Machine-learning estimates, not calculations

InGaZnO4 [P2/m], (Ga_O + Re_Zn) complex, ordered arrangement of the alloy atoms
functional: estimated HSE06
remark: shallow levels aren't counted
charge-state transition level (+6/+4) referenced to the VBM: 0.75 eV

HfSiO4 [I41/amd], migration of the Sc interstitial, zircon-type, 3+ charge state
functional: surrogate HSE06
migration barrier: 0.7 eV

cubic diamond (C), (Pd_C + S_C) complex
functional: estimated HSE06
remark: shallow levels aren't counted
charge-state transition level (+1/0) referenced to the VBM: 1.83 eV

diamond-cubic Ge [Fd-3m], Zn on Ge's site next to interstitial O
functional: ML-HSE06
E_bind (E_F = E_v + E_g/2, energy released on pairing): 0.03 eV

GaN, (Hf_Ga + Ni_Ga) complex
functional: ML-predicted HSE06
E_bind ((Hf_Ga–Ni_Ga) (q = +1) from Hf_Ga (q = +1) + Ni_Ga (q = 0), energy released on pairing): 0.03 eV

GeO2 [P3121], migration of the Fe interstitial, α-quartz, neutral charge state
functional: estimated r2SCAN
migration barrier: 0.39 eV

SiC [F-43m], Ca migration by the interstitial mechanism, 3C, charge +2
functional: surrogate HSE06
migration barrier: 2.32 eV

β-Si3N4, (Be_Si + O_i) complex
functional: estimated HSE06
E_bind ((Be_Si–O_i) (q = -2) from Be_Si (q = -2) + O_i (q = 0), energy released on pairing): 0.77 eV